Rough figures, taken from calculations and perturbed at random

Compound, Symmetry, Case, Functional, Remark, Result
4H-SiC, -, nearest-neighbour configuration of interstitial N and the P-on-Si substitution, approximate HSE06, N_i can rearrange into a lower defect, charge-conserving binding energy for P_Si(+1) + N_i(0) → P_Si–N_i(+1) 0.34 eV
wurtzite AlN, -, single Al vacancy next to the C_N substitutional defect, approximate HSE06, C_N–v_Al can rearrange into a lower defect; v_Al can rearrange into a lower defect, binding energy (positive if they attract) (Fermi level at mid-gap) 0.06 eV
low quartz (SiO2), -, As_Si-V_Si complex, approximate HSE06, -, binding energy in the neutral charge state 3.1 eV
monoclinic HfO2, -, In_Hf-Sc_Hf complex, approximate HSE06, -, neutral-state association energy 0.17 eV
Si2N2O, Cmc21, C on N's site next to interstitial H, approximate HSE06, -, Fermi-level-dependent binding energy at the valence band's top 0.06 eV
diamond-cubic Ge, -, Ga-on-Ge substitution directly beside the N-on-Ge substitution, approximate HSE06, -, "energy lowering upon pairing, Ga_Ge(-1) + N_Ge(+1) → Ga_Ge–N_Ge(0) 1 eV"
wurtzite GaN, P63mc, As_N substitution next to a S_N substitution, approximate HSE06, -, binding energy with the Fermi level at the conduction band's bottom 0.47 eV
h-BN, P63/mmc, Be replacing a B atom next to a V_B vacancy, approximate HSE06, Be_B–v_B(-4) may not be converged; Be_B–v_B can rearrange into a lower defect; v_B(-3) may not be converged; v_B can rearrange into a lower defect, binding energy with the Fermi level at the conduction band's bottom -1.68 eV
zinc-blende InP, -, complex of Sn substituting for In and the O_P substitutional defect at nearest-neighbour separation, approximate HSE06, -, binding energy (positive if they attract) (O_P(0) + Sn_In(+1) + e⁻ → O_P–Sn_In(0)) 0.96 eV
silicon, -, Ga atom occupying a Si site paired with substitutional Sn on the Si sublattice, approximate HSE06, -, binding energy (positive if they attract) (between neutral defects) -0.21 eV
α-Al2O3, -, Ca replacing an Al atom beside Ca replacing an Al atom, approximate HSE06, the host may rearrange around Ca_Al–Ca_Al(+1), pair binding energy (Ca_Al(0) + Ca_Al(+1) → Ca_Al–Ca_Al(+1)) 1.04 eV
2H-MoS2, -, F_S substitution paired with Ti replacing a Mo atom, approximate HSE06, -, binding energy with the Fermi level at mid-gap 1.38 eV
cubic Y2O3, Ia-3, nearest-neighbour pair of an extra O atom between lattice sites and the Al_Y substitutional defect, approximate HSE06, -, charge-conserving binding energy for Al_Y(0) + O_i(0) → Al_Y–O_i(0) 0.98 eV
hexagonal La2O3, -, O monovacancy with the V_O defect as its nearest neighbour, approximate HSE06, v_O–v_O(+4) may not be converged, "energy lowering upon pairing, v_O(+2) + v_O(+2) → v_O–v_O(+4) -0.39 eV"
bixbyite In2O3, -, W on In's site next to interstitial H, approximate HSE06, -, Fermi-level-dependent binding energy at the host's own trapped hole's level -1.16 eV
zinc-blende GaAs, -, As_Ga-B_Ga complex, approximate HSE06, -, binding energy (positive if they attract) (Fermi level at the valence band's top) 0.13 eV